Machine-learning estimates for known or invented materials (not simulated directly)

Rb₂(SO₄)(TeO₃)₂ in C2/c, monoclinic / ML-r²SCAN / phonon cut-off frequency ν_max: 1172 cm-1
V6Ni6Sn in Fd-3m / ML-r²SCAN / phonon cut-off frequency ν_max: 314 cm-1
PrSn2 in Cmcm / ML-r²SCAN / phonon cut-off frequency ν_max: 160 cm-1
K₁₀B₁₄O₂₅Cl₂ in F23, cubic / ML-r²SCAN / phonon cut-off frequency ν_max: 1494 cm-1
SrFe₃(NbO₄)₃ in P4mm, tetragonal / ML-r2SCAN+U / phonon cut-off frequency ν_max: 823 cm-1
Ba₂CrTaSe₆ in Fd3̄, cubic / ML-r2SCAN+rVV10 / phonon cut-off frequency ν_max: 301 cm-1
TiSb₂O₆F₂ in P3̄, trigonal / ML-r2SCAN+rVV10 / phonon cut-off frequency ν_max: 888 cm-1
WFeSi in Pnma, orthorhombic / ML-r²SCAN / phonon cut-off frequency ν_max: 480 cm-1
C8H4CuSe4NiS4 in P42/mmc / ML-r2SCAN+rVV10 / phonon cut-off frequency ν_max: 2860 cm-1
BiGeTe in P-43m / ML-r2SCAN+rVV10 / phonon cut-off frequency ν_max: 176 cm-1
Ca₈Al₃In₃FeCoO₂₀ in Cm, monoclinic / ML-r²SCAN / phonon cut-off frequency ν_max: 840 cm-1
CaFeTaO₅ in C2/c, monoclinic / ML-r²SCAN / phonon cut-off frequency ν_max: 856 cm-1
K₄MnO₄ in P1̄, triclinic / ML-r2SCAN+U / phonon cut-off frequency ν_max: 728 cm-1
double perovskite La₂CoTiO₆ / ML-r2SCAN+U / phonon cut-off frequency ν_max: 703 cm-1
MgAl2GeP4 in Pmn21 / ML-r2SCAN+rVV10 / phonon cut-off frequency ν_max: 476 cm-1
MgSc₄ZnGe₂O₁₂ in P4bm, tetragonal / ML-r²SCAN / phonon cut-off frequency ν_max: 807 cm-1
CoAlWO₆ in P4₂nm, tetragonal / ML-r2SCAN+U / phonon cut-off frequency ν_max: 890 cm-1
Cs₇AgPt₄Cl₁₆F₈ in Pbca, orthorhombic / ML-r2SCAN+rVV10 / phonon cut-off frequency ν_max: 509 cm-1
TlRhSb in F4̄3m, cubic / ML-r2SCAN+rVV10 / phonon cut-off frequency ν_max: 174 cm-1
Cs3VO(CO3)(O2)2 in Cm / ML-r²SCAN / phonon cut-off frequency ν_max: 1488 cm-1
Cs₅Zn₃PbF₁₅ in P1, triclinic / ML-r2SCAN+rVV10 / phonon cut-off frequency ν_max: 528 cm-1
Th₈H₄CuN₄NiS₄ in P4₂/mmc, tetragonal / ML-r2SCAN+rVV10 / phonon cut-off frequency ν_max: 1194 cm-1
MnCo₃Si₂Sb in R3̄, rhombohedral / ML-r²SCAN / phonon cut-off frequency ν_max: 420 cm-1
Tl3YPu2Se6 in C2/m / ML-r2SCAN+rVV10 / phonon cut-off frequency ν_max: 194 cm-1
Ta3Tl4Ni8SbO24 in R3 / ML-r2SCAN+U / phonon cut-off frequency ν_max: 751 cm-1
YScS3 in Pnma / ML-r²SCAN / phonon cut-off frequency ν_max: 397 cm-1
HfCo₂Si₂ in I4/mmm, tetragonal / ML-r²SCAN / phonon cut-off frequency ν_max: 514 cm-1
Ag₃TaSe₂Te₂ in Cmm2, orthorhombic / ML-r2SCAN+rVV10 / phonon cut-off frequency ν_max: 252 cm-1
Ag₂ScAlTe₄ in Pmn2₁, orthorhombic / ML-r2SCAN+rVV10 / phonon cut-off frequency ν_max: 331 cm-1
K₃Rb₂Sc₇UCu₂Se₁₆ in P4/nmm, tetragonal / ML-r2SCAN+rVV10 / phonon cut-off frequency ν_max: 302 cm-1
Ba₃SbN in P6₃/mmc, hexagonal / ML-r2SCAN+rVV10 / phonon cut-off frequency ν_max: 454 cm-1
Ba₂MnS₃F₂ in Pnma, orthorhombic / ML-r²SCAN / phonon cut-off frequency ν_max: 449 cm-1